{"compound": "1L-SnO/Al(111) interface", "method": "ML-r2SCAN+rVV10 with HSE06 band edges", "remark": "this method failed a lab check", "electron Schottky barrier [eV]": 1.6}
{"compound": "1L-GaTe/Rh(111) interface", "method": "ML-r2SCAN+rVV10 with HSE06 band edges", "remark": "this method failed a lab check", "electron Schottky barrier [eV]": 0.9}
{"compound": "1L-BiOBr/Sb(0001) interface", "method": "ML-r2SCAN+rVV10 with HSE06 band edges", "remark": "this method failed a lab check", "electron Schottky barrier [eV]": -0.2}
{"compound": "monolayer WSSe (Se side down) on HfSiS", "method": "ML-r2SCAN+rVV10 with HSE06 band edges", "remark": "this method failed a lab check", "electron Schottky barrier [eV]": 1.5}